ML-r2SCAN+rVV10 predicts that bilayer Nb3SiTe6 (remark: this method failed a lab check) has an energy per unit area required to separate the layers of 0.360 J/m2.
ML-r2SCAN+rVV10 with HSE06 band edges predicts that P$\bar{3}$m1 CaCd$_{2}$As$_{2}$(10$\bar{1}$1)/P$\bar{3}$m1 Sm$_{2}$O$_{2}$S(0001), coincidence cell 2 (remark: 4f levels left out) has a valence band offset ΔE$_{v}$ (positive if lower in the substrate) of 2.22 eV.